# Learned estimates of DFT results for materials that may not exist (not first-principles results)

We ran ML-DFT (r2SCAN) on CoPd3Cu4 (space group Im-3m) and found that its plasma frequency is 5.06 eV.